Surrogate-model predictions

When one F atom in place of a host Te atom in the first coordination shell of P substituting for Te in zinc-blende CdTe is calculated with ML-estimated HSE06 (remark: shallow levels aren't counted), the location of ε(+2/0) above the valence band edge is 0.01 eV.

When the 1NN complex of the Zr_Ca substitutional defect with Mg on the Ca sublattice in CaF2 [Fm-3m] is calculated with estimated HSE06 (remark: shallow levels aren't counted), the 0/-1 ionization level above the VBM is 9.04 eV.

When the C_N substitutional defect next to C at a site normally held by N in β-Si3N4 [P63/m] is calculated with surrogate HSE06 (remark: shallow levels aren't counted), the E(0/-1) − E_VBM is 2.59 eV.

We ran ML-HSE06 on Ag at a Ti site next to C replacing an O atom in rutile TiO2 [P42/mnm] (remark: shallow levels aren't counted) and found that its E(-3/-4) − E_VBM is 2.96 eV.

When a nearest-neighbor pair of a Ga_i interstitial and a Ga atom at an interstitial site in monoclinic Ga2O3 is calculated with ML-HSE06 (remark: shallow levels aren't counted), the ε(+6/+4) referenced to the valence band edge is 2.83 eV.

We ran ML-predicted HSE06 on F substituting for C directly beside the Ge-on-C substitution in 4H-SiC (remark: shallow levels aren't counted) and found that its transition level above valence band (+3/+1) is 0.8 eV.

We ran ML-predicted HSE06 on Si substituting for Zr paired with a Ni interstitial in monoclinic ZrO2 (remark: shallow levels aren't counted) and found that its +3/+2 level relative to the VBM is 1.07 eV.

We ran estimated HSE06 on a complex of a C atom occupying a Ga site and a Fe_i interstitial in wurtzite GaN [P63mc] (remark: shallow levels aren't counted) and found that its E(+1/0) − E_VBM is 3.12 eV.